Task: estimate the ML-r²SCAN result for a CaPb2O5(104) slab (P-4, No. 81).
Answer: estimated surface band gap 0.66 eV

Q: What does ML-r2SCAN+rVV10 give for Fe2Au3S3 (C2)?
A: The lowest Drude plasma frequency is 0.72 eV.

Q: What does ML-r2SCAN+rVV10 give for Sr3Fe2P4 (C2/c, No. 15)?
A: The elastic anisotropy (universal index) is 0.57.

Task: estimate the ML-r²SCAN result for Ca5Mn7Ga14Rh23Au (P-3m1, No. 164).
Answer: lowest plasmon energy ħω_pl 15.0 eV

Q: What does ML-HSE06 give for C13H12N2O (P-1)?
A: The mean atomic volume is 9.48 Å3/atom.

Q: What does ML-HSE06 give for La6TeO12 (R-3)?
A: The sub-gap reflectivity R is 0.106.

Task: estimate the ML-r2SCAN+U result for K2UCl6 (C2/m, No. 12).
Answer: mean atomic volume 32.7 Å3/atom

Task: estimate the ML-r²SCAN result for ZnNiGe (Pnma, No. 62).
Answer: interband imaginary permittivity ε″ at 1.5 eV 21.7